According to ML-r2SCAN meta-GGA, trigonal Be6Ta7Zr14B15N4 (space group P31m) has an estimated band gap of 0.0 eV.
According to ML-r²SCAN with HSE06 band edges, the interface between Cr3Si and Ge (110) (remark: this method failed a lab check) has an electron barrier of 0.5 eV.
According to ML-r2SCAN meta-GGA, a-Ge36Sb15S49 (at.%) (remark: a learned potential made the glass) has a static dielectric constant of 18.
At the ML-HSE06 + spin-orbit coupling level, the Ga0.875In0.125Sb–InAs heterointerface, pseudomorphic on InP(001) (remark: this method failed a lab check) shows an electron barrier from the first layer into the second of -0.9 eV.